All results below come from a machine-learned surrogate that estimates what the named method would give; none is a calculation or measurement. Some random noise has been added.

This section concerns a complex of a substitutional zinc dopant and a substitutional antimony dopant in diamond cubic silicon (Fd$\bar{3}$m, #227), whose pairing energy for neutral pair from neutral constituents (energy cost of separating the pair) in estimated HSE06 is 1.8 eV.
Evaluating the binding energy (positive if they attract) (between neutral defects) for the Re-C pair (Re_{Si}–C_{Si}) in Si with estimated HSE06 gives 0.78 eV.
For reference, the estimated HSE06 binding energy of the complex (isolated defects minus complex) for neutral defects for a Fe–Fe defect pair (Fe_i–Fe_i) in zinc-blende SiGe (ordered arrangement of the alloy atoms) is 1.2 eV.
Going by estimated HSE06, the complex binding energy (neutral defects, energy released on pairing) for the Ba–Be complex (Ba_Si–Be_Si) in diamond cubic Si (Fd-3m) should be about 1.9 eV.
Based on estimated HSE06, the E_bind (neutral defects, > 0 is attractive) for Na on Si's site next to Ni on Si's site in zinc-blende SiGe (F-43m, an ordered alloy) is estimated at 0.9 eV.
Checked the estimated HSE06 binding energy for neutral pair from neutral constituents (isolated defects minus complex) for an interstitial platinum atom next to an indium atom occupying a germanium lattice site in zincblende Si0.5Ge0.5 (atomically ordered alloy) and got about 1.46 eV.
For reference, the estimated HSE06 E_bind (neutral pair from neutral constituents, energy cost of separating the pair) for the complex formed by W in an interstitial position and a substitutional Ni impurity (W_i–Ni_Ge) in diamond-cubic Ge is 2.3 eV.
The binding energy of the complex (neutral pair from neutral constituents, > 0 is attractive) for the (O$_{i}$ + Ca$_{Ge}$) complex in α-Ge, according to estimated HSE06, is 1.51 eV.
System: a complex of Li substituting for Si and a Zn interstitial in zinc-blende SiGe (F-43m, #216, compositionally ordered alloy); functional: estimated HSE06; pair binding energy for neutral pair from neutral constituents (positive if bound): 4.1 eV.
The estimated HSE06 result for the interstitial detachment energy (cost of moving the added interstitial far from the cluster, all species neutral) of diamond-cubic Ge (Fd-3m) containing the F interstitial attached to the vacancy-centred In3V cluster is 2.13 eV.
The estimated HSE06 value of the binding energy (positive if they attract) (between neutral defects) for the Al(i)–Cd(Ge) pair in α-germanium is 2.4 eV.
The estimated HSE06 number for the interstitial-to-cluster binding energy of an extra Pt atom between lattice sites held at the vacancy-dopant cluster B2V in diamond-cubic germanium (Fd-3m) (remark: all defects neutral) is 4.2 eV.
Turning to the lanthanum–fluorine complex (La_Ge–F_Ge) in diamond-cubic germanium (#227), the estimated HSE06 complex binding energy for neutral defects (positive means attraction) amounts to 2.96 eV.
In this work, the pair binding energy for neutral pair from neutral constituents (positive if bound) for the complex formed by a substitutional niobium atom and a substitutional calcium atom in Si-I at the estimated HSE06 level is 3.3 eV.
The table lists the estimated HSE06 interstitial trapping energy for the complex formed when an extra Al atom between lattice sites joins the Sb4V complex in diamond-cubic germanium (Fd-3m) (remark: all defects neutral) as about 3.06 eV.
